Surrogate-model predictions

Compound, Method, Remark, Work of separation [J/m²]
NiSb2(010) on a ZrTe(10-11) substrate, ML-r²SCAN+rVV10, -, 2.1
TmIn3(110) on a LaMg2(100) substrate, ML-r²SCAN+rVV10, -, 2.11
Ta2Ni(211) on a Mo2N(101) substrate, ML-r²SCAN+rVV10, -, 5.81
Li(110) coating on ruthenium diboride-structured OsB2(210), ML-r²SCAN+rVV10, "this method has passed no lab check, and failed one on pairs that react", 2.66
Co2MnSi(110) on a Hf3AlN(001) substrate, ML-r²SCAN+rVV10, -, 3.63
KSnAs(10-10) on a Ca4P2O(101) substrate, ML-r²SCAN+rVV10, -, 0.85
bcc W(111) on a ScGe(001) substrate, ML-r²SCAN+rVV10, -, 3.62
Fe(110) on a NbSb2(10-1) substrate, ML-r²SCAN+rVV10, -, 2.4
SrPd5(0001) on a LaPt2(111) substrate, ML-r²SCAN+rVV10, -, 4.44
CsPbCl3(110) on a NaCl(110) substrate, ML-r²SCAN+rVV10, -, 0.3
Ni(001) coating on TiAl-terminated antiperovskite-structured Ti3AlN(111), ML-r²SCAN+rVV10, "this method has passed no lab check, and failed one on pairs that react", 5.14
MoSi2(001) on a BaS3(001) substrate, ML-r²SCAN+rVV10, this method failed a lab check: work of separation, 1.32
P63/mmc Be(0001) on R-3m Ca2AsI(10-14), ML-r²SCAN+rVV10, this method failed a lab check: work of separation, 0.94
hexagonal MoS2(0001) on a KI(110) substrate, ML-r²SCAN+rVV10, -, 0.21
CoSn(0001) on an YCu5(0001) substrate, ML-r²SCAN+rVV10, -, 3.42
Bi2Te3(0001) on a ZrS2(0001) substrate, ML-r²SCAN+rVV10, -, 0.26
Sc2Se3(001) on a La2Zr2O7(110) substrate, ML-r²SCAN+rVV10, -, 0.8
FePd(101) on a TiGa3(001) substrate, ML-r²SCAN+rVV10, -, 3.44
C2/m Y2Si2O7(010) on Pm-3m Ca3SnO(110), ML-r²SCAN+rVV10, -, 1.88
I4/mcm KInTe2(100) on R-3m RbLaS2(0001), ML-r²SCAN+rVV10, -, 0.21
NbC(100) on a PrMg2(100) substrate, ML-r²SCAN+rVV10, -, 2.18
TiSe(10-10) on a Ti2O3(11-20) substrate, ML-r²SCAN+rVV10, -, 1
Pm-3m ScPt(110) on P6/mmm YB2(10-11), ML-r²SCAN+rVV10, -, 3.06
Nb6C5(11-1) on a Cr(100) substrate, ML-r²SCAN+rVV10, -, 3.57